Surrogate-model predictions

Within ML-estimated HSE06, vacancy-mediated fluorine diffusion in GaP (F-43m) (zinc-blende, on P's site, paired with a vacancy of P, charge +3) is found to have a long-range migration barrier of 2.49 eV. Vacancy-assisted C on O sites (with V_O) [+2] in Al2O3 (R-3c) (corundum) was studied in surrogate r2SCAN, where its migration barrier equals 2.62 eV. Within surrogate HSE06, diffusing Ta interstitials, q = +1 in SiC (4H) is found to have a migration barrier of 2.35 eV. The +2 state of the Pt interstitial in Si (diamond-cubic) was studied in ML-r2SCAN, where its rate-limiting migration barrier equals 0.73 eV. The +3 state of F on O moving with a neighbouring V_O in SiO2 (α-quartz) was studied in ML-estimated HSE06, where its energy barrier for diffusion (excluding formation) equals 3.27 eV. S on the Ti site paired with a Ti vacancy in TiSi2 (Fddd) (C54) was studied in ML-r2SCAN, where its migration barrier equals 3.97 eV. Sb on interstitial sites carrying total charge -1 in quartz-type GeO2 was studied in ML-predicted HSE06, where its kinetic barrier to long-range diffusion equals 1.2 eV. Within ML-predicted HSE06, Fe on interstitial sites [+3] in GaAs (zinc-blende) is found to have a long-range migration barrier of 0.9 eV. The S_F–V_F complex carrying total charge +2 in orthorhombic YF3 was studied in estimated r2SCAN, where its kinetic barrier to long-range diffusion equals 1.15 eV. Within ML-predicted r2SCAN, As_int in the +3 charge state in ZrO2 (P21/c) (monoclinic) is found to have a long-range migration barrier of 3.07 eV. Within surrogate r2SCAN, Ta on the Ga site paired with a Ga vacancy, q = -2 in GaN (wurtzite) is found to have a kinetic barrier to long-range diffusion of 2.52 eV. Within ML-estimated HSE06, K atom at an interstitial site carrying total charge +1 in SnO2 (rutile) is found to have an activation energy for migration of 0.36 eV. Within ML-r2SCAN, mobile interstitial H in the -1 charge state in ZnTe (F-43m) (zinc-blende) is found to have a rate-limiting migration barrier of 0.86 eV. The -1 state of mobile interstitial B in bixbyite Sc2O3 was studied in estimated r2SCAN, where its activation energy for migration equals 2.03 eV. The +4 state of Ti_int in wurtzite BeO was studied in ML-r2SCAN, where its migration barrier equals 2.58 eV. Within ML-predicted r2SCAN, interstitial As with charge +1 in monoclinic HfO2 is found to have a rate-limiting migration barrier of 2.8 eV.